A fitted model's guesses (not simulated directly):

Q: What does an ML model of the study of a defect (r²SCAN, against HSE06's band edges) give for Rh incorporated on the Zn sublattice (Rh_{Zn}) in Zn3BeSe4 (P-43m, no. 215) (remark: further charges may be stable)?
A: The E_form (mid-gap Fermi level, growth conditions favoring the defect) is 1.54 eV.

Q: What does ML-r²SCAN+rVV10 with HSE06 band edges give for P-3m1 MgCl2(0001) on Pm-3m BaSnO3(110), fit 2?
A: The ΔE_v (film relative to the substrate) is -1.29 eV.

Task: estimate the ML-r²SCAN+rVV10 with HSE06 band edges result for monolayer BiOCl on a Ru (10-11) electrode (remark: this method failed a lab check).
Answer: Schottky barrier height for electrons -0.31 eV

Q: What does ML-r2SCAN give for Sc5Si3 on Si(001), with segregated Se?
A: The interfacial energy is 0.38 J/m2.

Task: estimate the ML-r²SCAN+rVV10 result for C16F14CaO8 (P41, no. 76).
Answer: CBM effective mass 8.1 m_e

Q: What does ML-HSE06 give for RbGdSeTe (R3m, no. 160)?
A: The predicted band-gap energy is 2.23 eV.

Q: What does ML-r²SCAN+rVV10 with HSE06 band edges give for monolayer WSi2N4 on ZrN(100) (remark: this method failed a lab check)?
A: The Schottky barrier height for electrons is -0.05 eV.

Task: estimate the ML-r2SCAN result for Ta2RhTi3 (P4132, no. 213).
Answer: B_0 182 GPa